Surrogate-model predictions

estimated HSE06 gives the O interstitial and substitutional C on the F site side by side in CaF2 (space group Fm-3m) a complex binding energy, C_F(-2) + O_i(-2) → C_F–O_i(-4) of -1.12 eV.

ML-HSE06 gives a complex of an Al atom occupying a Ge site and a Co atom at an interstitial site in alpha-Ge a charge-conserving binding energy for Al_Ge(-1) + Co_i(+1) → Al_Ge–Co_i(0) of 0.5 eV.

ML-estimated HSE06 predicts that Al on Ti's site next to S on O's site in anatase TiO2 (space group I41/amd) (remark: shallow levels aren't counted) has a E_C − ε(+5/+3) of 1.71 eV.

ML-predicted HSE06 predicts that the nearest-neighbour configuration of the C interstitial and substitutional Ga on the Al site in wurtzite AlN (remark: shallow levels aren't counted) has a -1/-2 ionization level above the VBM of 3.89 eV.

ML-HSE06 predicts that N substituting for O next to Si substituting for Zn in InGaZnO4 (space group P2/m) (an ordered alloy) (remark: shallow levels aren't counted) has a ε(+2/+1) − E_V of 0.79 eV.

ML-HSE06 gives W occupying one Zr site directly beside substitutional Al on the Zr site in monoclinic ZrO2 (remark: shallow levels aren't counted) a transition level above valence band (-1/-2) of 4.97 eV.

estimated HSE06 gives the Sb_Si-F_i complex in α-quartz SiO2 (remark: shallow levels aren't counted) a ε(+1/0) − E_V of 0.33 eV.

surrogate HSE06 predicts that a complex of Se in place of one P atom and a N atom at an interstitial site in zinc-blende GaP has a complex binding energy for total charge +1 of -0.01 eV.